monoclinic MoPd₄Pt in #10 / ML-DFT (r2SCAN) / reflectivity (650 nm) 72.3 %
Mn7ZnIn16Cu40 in Cmmm / ML-DFT (r2SCAN) / reflectivity (650 nm) 66.0 %
Mg3Cu2In in P4/mmm / ML-DFT (r2SCAN) / reflectivity (650 nm) 83.9 %
ZrTi2N4 in Cmcm / ML-DFT (r2SCAN) / reflectivity (650 nm) 35.4 %
ZrSb3Pt4 in I4/mmm / ML-DFT (r2SCAN) / reflectivity (650 nm) 61.3 %
Ba5Ga11Ni3Au in Immm / ML-DFT (r2SCAN) / reflectivity (650 nm) 53.7 %
monoclinic Sr₃Cu₂Sn₄ in #12 / ML-DFT (r2SCAN) / reflectivity (650 nm) 44.9 %
Sc5Ni4Pd in P4/mmm / ML-DFT (r2SCAN) / reflectivity (650 nm) 44.6 %
monoclinic Rb₆PdH₂ in #11 / ML-DFT (r2SCAN) / reflectivity (650 nm) 33.1 %
DyPdCu4 in F-43m / ML-DFT (r2SCAN) / reflectivity (650 nm) 53.0 %
cubic CaLaPdNi in #216 / ML-DFT (r2SCAN) / reflectivity (650 nm) 56.7 %
Cu2PdSe4 in P2/m / ML-DFT (r2SCAN) / reflectivity (650 nm) 56.7 %
Cu4Au in C2/m / ML-DFT (r2SCAN) / reflectivity (650 nm) 72.6 %
CaLaHf6Fe9Ir4Pd in P3m1 / ML-DFT (r2SCAN) / reflectivity (650 nm) 54.9 %
Pd5Sc4Au in C2/m / ML-DFT (r2SCAN) / reflectivity (650 nm) 51.2 %
La6Sb3AsP2 in C2/m / ML-r²SCAN+rVV10 / reflectivity (650 nm) 33.3 %
tetragonal CrMn₄N₃ in #123 / ML-DFT (r2SCAN) / reflectivity (650 nm) 47.5 %
tetragonal Ca₂Zn₅Si₃Pd₄Au₂ in #81 / ML-DFT (r2SCAN) / reflectivity (650 nm) 62.3 %
trigonal Pt₃Sn₂ in #164 / ML-DFT (r2SCAN) / reflectivity (650 nm) 57.2 %
monoclinic MnPt₂ in #12 / ML-DFT (r2SCAN) / reflectivity (650 nm) 61.6 %
orthorhombic Ca₃TaFe₆Ag₅SnRh₆ in #71 / ML-DFT (r2SCAN) / reflectivity (650 nm) 56.8 %
cubic Al₃Pt in #221 / ML-DFT (r2SCAN) / reflectivity (650 nm) 64.7 %
rhombohedral Y₇CrGeSe₄S₃ in #166 / ML-DFT (r2SCAN) / reflectivity (650 nm) 31.3 %
orthorhombic Ta₂Nb₃Mo₃ in #71 / ML-DFT (r2SCAN) / reflectivity (650 nm) 60.0 %
Y6Sn3Se2S in C2/m / ML-DFT (r2SCAN) / reflectivity (650 nm) 40.1 %
orthorhombic PdAuCa₄ in #51 / ML-DFT (r2SCAN) / reflectivity (650 nm) 71.5 %
orthorhombic La₂Sr₃Ge₃ in #47 / ML-DFT (r2SCAN) / reflectivity (650 nm) 46.7 %
tetragonal TaPdZn₂ in #123 / ML-DFT (r2SCAN) / reflectivity (650 nm) 59.2 %
VNbGe2Sb2 in P4mm / ML-DFT (r2SCAN) / reflectivity (650 nm) 50.9 %
trigonal Ba₃Sr₂La₅Al₁₀Ge₆Pt₄ in #164 / ML-DFT (r2SCAN) / reflectivity (650 nm) 48.0 %
Zr6Be2As in P-62m / ML-DFT (r2SCAN) / reflectivity (650 nm) 56.8 %
rhombohedral SrHf₂Au in #166 / ML-DFT (r2SCAN) / reflectivity (650 nm) 52.6 %